Estimates for ideal, clean interfaces

Im-3m Li(111) on Fd-3m LaNi2(111) was studied in ML-estimated r2SCAN+rVV10, where its work of separation equals 1.66 J/m².
a cubic SrCl2(111)/orthorhombic SrGa2Te4(010) stack was studied in ML-estimated r2SCAN+rVV10, where its work of separation equals 0.27 J/m².
a cubic CaS(100)/tetragonal Ca4Sb2O(001) stack was studied in ML-estimated r2SCAN+rVV10, where its work of separation equals 0.44 J/m².
Within ML-estimated r2SCAN+rVV10, a bcc Li(110)/trigonal SiO2(01-11) stack (remark: this method failed a lab check: work of separation) is found to have a work of separation of 2.67 J/m².
an α-Al(110)/cubic Laves phase ZrW2(111) stack was studied in ML-estimated r2SCAN+rVV10, where its work of separation equals 4.65 J/m².
Within ML-estimated r2SCAN+rVV10, a tetragonal Hf3Ge2(100)/tetragonal CrO2(100) stack is found to have a work of separation of 3.78 J/m².
a tetragonal CoPt(101)/tetragonal BaS3(101) stack was studied in ML-estimated r2SCAN+rVV10 (remark: this method failed a lab check: work of separation), where its work of separation equals 1.4 J/m².
a tetragonal NbP(101)/bcc Cr(110) stack was studied in ML-estimated r2SCAN+rVV10, where its work of separation equals 3.93 J/m².